Neural-network predictions for materials that may not exist.

When intermetallic Ag2Mg2Ga3 in C2/m, No. 12 is calculated with ML-DFT-r2SCAN, the plasma frequency is 6.63 eV.

When the (001) face of platinum silicide (PtSi2) in Pnnm, No. 58 is calculated with ML-DFT-PBEsol, the surface energy is 1.44 J/m2.

We ran ML-r2SCAN with HSE06 band edges on an oxygen-for-phosphorus substitution in Si3P4 in P-43m, No. 215 (in the growth regime where the defect forms most readily) (remark: further charges may be stable) and found that its formation energy with Fermi level in mid gap is 2.33 eV.

We ran ML-DFT-r2SCAN on magnesium barium phosphide (MgBa2P2) in I4/mmm, No. 139 and found that its shear modulus is 20.6 GPa.